These calculated values have been blurred a little, so none is exact.

Method: approximate hybrid DFT (HSE06); property: E_mig within the (0 0 1) plane; structure: P migration by the interstitial mechanism in BeO (P63mc, wurtzite, charge +5) (remark: In r2SCAN another form that isn't compact lies up to 0.1 eV below the one that the barrier counts from); value: 3.1 eV.
Using approximate DFT (r2SCAN), we find that the barrier to long-range migration in three dimensions for vacancy-mediated silicon diffusion on the copper sublattice in copper is about 0.09 eV.
This section concerns interstitial chromium diffusion in magnesia (3+ charge state, unpaired electrons: 3) (remark: 1 of the search's elastic bands or relaxations gave no result, which could hide a lower path; In r2SCAN a form with the displaced host atom further from the guest, or the host further rearranged, lies up to 0.8 eV below the lowest compact form), whose barrier to long-range migration in three dimensions in approximate hybrid DFT (HSE06) is about 1.71 eV.
This section concerns La migration by the interstitial mechanism in SiC (F-43m, 3C, charge +3), whose barrier to long-range migration in three dimensions in approximate DFT (r2SCAN) is about 3.4 eV.
Q: What is the approximate hybrid DFT (HSE06) migration energy barrier along the [1 0 1] direction for Mn migration by the interstitial mechanism in HfO2 (P21/c, monoclinic, charge +2, unpaired electrons: 3) (remark: If the spin changes on the way, to 5 unpaired electrons, the barrier in r2SCAN could be as low as 2.97 eV; If the spin changes on the way, to 5 unpaired electrons, the barrier in HSE06 could be as low as 2.69 eV)? A: 3.5 eV.
As for interstitial antimony diffusion in zinc(II) selenide (3+ charge state), the barrier to long-range migration in three dimensions with approximate DFT (r2SCAN) comes out at about 0.39 eV.
Density functional theory with approximate DFT (r2SCAN) puts the barrier to long-range migration in three dimensions for interstitial platinum diffusion in cadmium telluride (neutral charge state) at about 0.61 eV.
The approximate hybrid DFT (HSE06) prediction for the barrier to long-range migration in three dimensions of interstitial chlorine diffusion in bixbyite indium sesquioxide (Ia3̄, #206, 1+ charge state) is 1.49 eV.
For Cl migration by the vacancy mechanism in ZnSe (F-43m, zinc-blende, on Se's site, paired with a vacancy of Se, charge +3) (remark: The guest and the vacancy have formal charges of one sign, so they may repel, and be kept together only by the definition), the approximate hybrid DFT (HSE06) barrier to long-range migration in three dimensions is 1.64 eV.
